Machine-learning estimates, not calculations

compound  case  method  E_bind ((N_O-Na_Hf)′′ formed from N_O• + Na_Hf′′′, energy released on pairing) [eV]
monoclinic hafnium oxide  pair made of a nitrogen dopant on an oxygen site and a sodium dopant on a hafnium site (N_O–Na_Hf)  ML-predicted HSE06 hybrid DFT  1.41